ML estimates for materials that may not exist (not calculations)

When La$_{4}$AsPSe$_{2}$ [P2/m] is calculated with ML-r²SCAN+rVV10, the spectral width of the hyperbolic regime is 0.000 eV. When V$_{3}$Al$_{6}$Nb$_{3}$C$_{5}$Se$_{6}$ [P3m1] is calculated with ML-r2SCAN, the spectral width of the hyperbolic regime is 0.101 eV. When Sc6Rh5 [I4/mmm] is calculated with ML-r2SCAN, the spectral width of the hyperbolic regime is 0.000 eV. We ran ML-r2SCAN on Co$_{5}$PdFe$_{6}$ [Immm] and found that its spectral width of the hyperbolic regime is 0.000 eV. When Sr3Pd3Zn [Cmcm] is calculated with ML-r2SCAN, the spectral width of the hyperbolic regime is 0.000 eV. We ran ML-r2SCAN on PdCrMn$_{2}$ [P4/mmm] and found that its spectral width of the hyperbolic regime is 0.000 eV. When Ta2OsFe6 [C2/m] is calculated with ML-r2SCAN, the spectral width of the hyperbolic regime is 0.000 eV. When TbPdSi2 [Immm] is calculated with ML-r2SCAN, the spectral width of the hyperbolic regime is 0.000 eV. We ran ML-r2SCAN on PtGa$_{10}$Al$_{5}$Mn$_{8}$Mg$_{2}$Y$_{4}$ [P4/nmm] and found that its spectral width of the hyperbolic regime is 0.000 eV. We ran ML-r2SCAN on Zn$_{3}$Pd$_{4}$Sb [I4/mmm] and found that its spectral width of the hyperbolic regime is 0.000 eV. We ran ML-r2SCAN on MgY$_{2}$LaO [P4/mmm] and found that its spectral width of the hyperbolic regime is 0.000 eV. When PtIrZr$_{4}$ [P4/mcc] is calculated with ML-r2SCAN, the spectral width of the hyperbolic regime is 0.000 eV. When Hf$_{3}$Te$_{4}$S$_{2}$ [P3m1] is calculated with ML-r²SCAN+rVV10, the spectral width of the hyperbolic regime is 0.001 eV. When RhZn$_{3}$Ti$_{2}$ZrLa$_{2}$ [R3m] is calculated with ML-r2SCAN, the spectral width of the hyperbolic regime is 0.000 eV. When PtBi$_{4}$Ag$_{7}$Tb$_{20}$ [I4/mcm] is calculated with ML-r2SCAN, the spectral width of the hyperbolic regime is 0.000 eV. When SnGa$_{3}$Nb$_{2}$ [P31m] is calculated with ML-r2SCAN, the spectral width of the hyperbolic regime is 0.000 eV. We ran ML-r2SCAN on Ni$_{14}$CrV [P4/mmm] and found that its spectral width of the hyperbolic regime is 0.000 eV. We ran ML-r2SCAN on Ga$_{4}$Au$_{2}$ScSr [Amm2] and found that its spectral width of the hyperbolic regime is 0.000 eV. We ran ML-r2SCAN on Sr4AgGa [Pmmn] and found that its spectral width of the hyperbolic regime is 0.000 eV. We ran ML-r2SCAN on Yb2Sc3In7Cu3 [Cmmm] and found that its spectral width of the hyperbolic regime is 0.000 eV. When Si$_{6}$Au$_{2}$Zn [C2/m] is calculated with ML-r2SCAN, the spectral width of the hyperbolic regime is 0.001 eV. When Au$_{5}$Ga$_{10}$Sc$_{6}$Sr [P4/mmm] is calculated with ML-r2SCAN, the spectral width of the hyperbolic regime is 0.000 eV. When Sr3Rh8Ga [R3m] is calculated with ML-r2SCAN, the spectral width of the hyperbolic regime is 0.000 eV. We ran ML-r2SCAN on ReN [P$\bar{6}$m2] and found that its spectral width of the hyperbolic regime is 0.000 eV.